Estimated by a model fitted to DFT

P4/mmm CuAu(110) on Fd-3m Si(100) | ML-r2SCAN+rVV10 (remark: this method failed a lab check: work of separation) | work of separation: 2.39 J/m²
P63/mmc Hf3Al3C5(0001) on Pm-3m ThRh3(110) | ML-r2SCAN+rVV10 | work of separation: 4.51 J/m²
film of CsCl-type NdZn(111) on cubic PrB6(111) | ML-r2SCAN+rVV10 | work of separation: 2.26 J/m²
film of trigonal TiS2(0001) on tetragonal CdSnAs2(110) | ML-r2SCAN+rVV10 | work of separation: 0.33 J/m²
film of β′-TaRu(101) on wurtzite-derived Zn2PN3(100) | ML-r2SCAN+rVV10 (remark: this method failed a lab check: work of separation) | work of separation: 2.61 J/m²
film of orthorhombic NiSi(011) on cubic CoAl(100) | ML-r2SCAN+rVV10 | work of separation: 5.04 J/m²
film of cubic ScAl3(100) on cubic SiC2N4(100) | ML-r2SCAN+rVV10 (remark: this method failed a lab check: work of separation) | work of separation: 1.87 J/m²
film of fcc Au(111) on hexagonal LaCu2(10-10) | ML-r2SCAN+rVV10 | work of separation: 2.79 J/m²